# Estimates from a network trained on simulations for real and hypothetical materials (not first-principles results)

When yttrium arsenate (I4₁/amd, #141) is calculated with ML-DFT-r2SCAN (remark: without LO-TO splitting), the highest zone-center phonon frequency is 895 cm⁻¹.
When orthorhombic Pt₃Ge₂ (001) on a cubic InP (110) substrate is calculated with ML-r2SCAN+rVV10 with HSE06 band edges (remark: this method failed a lab check), the electron barrier is 0.47 eV.
When HfZr2Pd3S12 (Cm) is calculated with ML-r2SCAN+rVV10, the hole mass is 1.13 m_e.
When Y₃AlS₆ (Cmc2₁, #36) is calculated with ML-DFT-r2SCAN, the bulk modulus is 71 GPa.